ML-r²SCAN+rVV10 with HSE06 band edges gives a zirconium silicon sulfide contact to 1L bismuth oxychloride (remark: this method failed a lab check) an n-type SBH of 0.2 eV.

ML-r²SCAN+rVV10 with HSE06 band edges gives a ruthenium(0001) contact to 1L phosphorene (remark: this method failed a lab check) an n-type SBH of 0.5 eV.